Machine-learning estimates, not calculations

1. wurtzite GaN, Na atom occupying a Ga site paired with a Sc_Ga substitution: estimated HSE06 (remark: shallow levels aren't counted) energy of the 0/-1 transition above the valence band top 0.63 eV
2. m-HfO2, defect pair of lanthanum on the hafnium site and a vanadium interstitial defect: ML-predicted HSE06 (remark: shallow levels aren't counted) transition level ε(+3/+2) measured from the VBM 0.13 eV
3. 4H-SiC in P63mc, Cl on C's site next to I on C's site: ML-HSE06 (remark: shallow levels aren't counted) energy of the -1/-2 transition above the valence band top 3.09 eV
4. α-quartz SiO2, Te_O-H_i complex: ML-predicted HSE06 (remark: shallow levels aren't counted) (+2/+1) level measured from the valence band maximum 0.47 eV
5. rock-salt MgO, nearest-neighbour pair of the Te_O substitutional defect and a single Sc atom replacing Mg: estimated HSE06 (remark: shallow levels aren't counted) transition level for +1/0 relative to the VBM 6.08 eV
6. anatase TiO2 in I41/amd, interstitial F next to interstitial vanadium (V, which isn't a vacancy): surrogate HSE06 (remark: shallow levels aren't counted) ε(0/−) − E$_{v}$ 3.51 eV
7. ZrSiO4 in I41/amd, substitutional Y on the Zr site paired with Cd occupying one Zr site at nearest-neighbour distance: estimated HSE06 (remark: shallow levels aren't counted) location of ε(-1/-2) above the valence band edge 1.21 eV
8. InGaZnO4 in P2/m, substitutional La on the Ga site directly beside Mn on the In sublattice, an ordered alloy: estimated HSE06 (remark: shallow levels aren't counted) ε(+2/+1) referenced to the valence band edge 0.32 eV
9. zinc-blende ZnTe, nearest-neighbor pair of interstitial Cr and Si replacing a Zn atom: ML-HSE06 (remark: shallow levels aren't counted) transition level above valence band (0/-2) 2.14 eV
10. α-Al2O3, Re occupying one Al site directly beside As occupying one O site: ML-predicted HSE06 (remark: shallow levels aren't counted) E(+5/+4) − E_VBM 0.7 eV
11. hexagonal La2O3, nearest-neighbour pair of Zn at a site normally held by La and the Sc_La substitutional defect: surrogate HSE06 (remark: shallow levels aren't counted) ε(-1/-3) referenced to the valence band edge 4.83 eV
12. wurtzite ZnO, substitutional Ga on the Zn site and the Sn-on-Zn substitution on neighbouring sites: ML-predicted HSE06 (remark: shallow levels aren't counted) ε(+2/+1) − E_V 2.09 eV
13. orthorhombic Si2N2O, Be on Si's site next to K on Si's site: estimated HSE06 (remark: shallow levels aren't counted) -4/-5 level, VBM-referenced 4.22 eV
14. zinc-blende GaSb, Re_Ga-Li_i complex: ML-estimated HSE06 (remark: shallow levels aren't counted) thermodynamic charge transition level (+2/+1) from the valence band 0.02 eV
15. monoclinic ZrO2, nearest-neighbour configuration of one Si atom in place of a host Zr atom and one Be atom in an interstitial position: surrogate HSE06 (remark: shallow levels aren't counted) transition level above valence band (-1/-2) 5 eV
16. HfZrO4 in Pc, Fe-on-Hf substitution in the first coordination shell of Ag on the Zr sublattice, an ordered alloy: ML-estimated HSE06 (remark: shallow levels aren't counted) (+2/+1) level measured from the valence band maximum 0.35 eV